Machine-learning estimates, not calculations

Task: estimate the surrogate r2SCAN+rVV10 result for Cmcm ZrGe2(010) on P6/mmm YB2(11-20).
Answer: work of separation 2.86 J/m²

Task: estimate the surrogate r2SCAN+rVV10 result for V3S(101)/PaN(111).
Answer: work of separation 3.46 J/m²

Task: estimate the surrogate r2SCAN+rVV10 result for La2BiO2(101)/Ru5Si3(110).
Answer: work of separation 2.31 J/m²

Task: estimate the surrogate r2SCAN+rVV10 result for MnBi(10-10)/KLaTe2(01-12) (remark: this method failed a lab check: work of separation).
Answer: work of separation 0.5 J/m²